Machine-learning estimates for possibly hypothetical materials (not calculations)

We ran ML-HSE06 on the (0001) surface of MgTe (R-3m) (from the bulk band edges) and found that its ionization energy is 6.04 eV.